Machine-learning estimates for real and hypothetical materials (not first-principles results):

* NaNbO₅Zr in P2₁/c: ML-r2SCAN electron-polaron mass m_pol 3.6 m₀